A machine-learned model estimated all of the following values to approximate the stated functional; they are not calculations or measurements. Some random noise has been added.

[ML-predicted DFT-HSE06] The interstitial trapping energy (energy before capture minus energy after, neutral charge states throughout) for the complex formed when an interstitial vanadium atom joins a vacancy decorated with four Mg on adjacent substitutional sites in diamond-cubic Ge (Fd-3m, No. 227) is 2.54 eV.
In the ML-predicted DFT-HSE06 description of the P–Co complex (P_Ge–Co_Si) in zincblende Si0.5Ge0.5 (No. 216, an ordered alloy), the binding energy of the complex (positive means attraction) for neutral pair from neutral constituents is about 1.9 eV.
Here the binding energy (positive if they attract) (between neutral defects) for Au on Si's site next to La on Si's site in zinc-blende SiGe (F-43m, an ordered alloy) is given by ML-predicted DFT-HSE06 as 1.4 eV.
We report the ML-predicted DFT-HSE06 binding energy Eb (neutral defects, energy cost of separating the pair) for a Ru–Cu defect pair (Ru_i–Cu_i) in Si as 0.7 eV.
The ML-predicted DFT-HSE06 interstitial trapping energy for interstitial oxygen held at a vacant site bordered by four Be in substitutional positions in germanium (remark: all defects neutral) is 4.0 eV.
Our ML-predicted DFT-HSE06 estimate of the binding energy Eb (positive means attraction) for neutral pair from neutral constituents for the Ni_Ge-Ba_Ge associate in diamond-cubic germanium (Fd-3m) is 1.5 eV.
